Approximate values from a learned model:

K₃In₂As₃ (Cmce) by ML-HSE -> estimated bandgap energy 1.18 eV
LiGaS₂ (R3̄) by ML-HSE -> estimated bandgap energy 4.04 eV
NaLaSe₂ (R3̄m) by ML-HSE -> estimated bandgap energy 2.85 eV
Ac₅BAs₄ (P1) by ML-HSE -> estimated bandgap energy 0.07 eV